Estimates, from a fitted model

Columns: ML-estimated a lattice parameter [Å]; ML-estimated energy of formation [eV/atom]; ML-estimated thermal conductivity k [W/(cm K)]
Fe1.33Cr0.67O3 [R-3c] = 5.410, -1.96, 0.087
cubic CsCa0.98Tm0.02Br2.24I0.76 [Pm-3m, cubic] = 6.047, -2.21, 0.0062
hexagonal AlPdZr [P-62m, hexagonal] = 6.85, -0.83, 0.119
tetragonal Ag0.95Cu0.05AlTe2 [I-42d, tetragonal] = 6.257, -0.43, 0.0112
cubic Pd23Si6 [Fm-3m, cubic] = 7.11, -0.51, 0.338
hexagonal LaTiSb [P63mc, hexagonal] = 4.390, -0.89, 0.0197
tetragonal CeNi9Au4 [I4/mcm, tetragonal] = 6.75, -0.17, 0.202
cubic CeCo4P12 [Im-3, cubic] = 8.10, -0.64, 0.136
Au3F2Rb [P-3m1] = 4.662, -1.02, 0.0175
rhombohedral Rb7SrGd2B15O30 [R32, rhombohedral] = 12.91, -2.78, 0.0199
rhombohedral Sr14Al8Ni3 [R-3, rhombohedral] = 9.87, -0.24, 0.0286
NaNiPS4 [R-3] = 7.07, -0.68, 0.0216
As2CdGe0.6Sn0.4 [I-42d] = 6.034, -0.13, 0.0379
Co0.49Ru0.51Si [P213] = 4.962, -0.53, 0.069
cubic Sr2NdRhO6 [Fm-3m, cubic] = 7.66, -2.56, 0.0181
cubic Ni0.17Cu0.83Co2S4 [Fd-3m, cubic] = 9.67, -0.51, 0.0496
hexagonal Nb2P0.54As0.46C [P63/mmc, hexagonal] = 3.295, -0.81, 0.304
cubic Zn0.39Cu1.61 [Pm-3m, cubic] = 3.640, -0.06, 2.22
hexagonal Zr5Co3 [P6122, hexagonal] = 6.65, -0.32, 0.069
KPbSe2O7 [R-3m] = 5.892, -1.19, 0.0120
TaGeP [P4/nmm] = 3.462, -0.64, 0.150
cubic Ce3CoS [Pm-3m, cubic] = 5.776, -0.96, 0.0165
hexagonal Eu3Zn [P63/mmc, hexagonal] = 5.532, -0.21, 0.0486
La3GeCoS7 [P63] = 10.67, -1.75, 0.0117